Properties predicted by machine learning for real and hypothetical materials.

KNaYTaO5 (space group P4/nmm) was studied in ML-hybrid DFT (HSE06), where its volume equals 15.0 A^3/atom.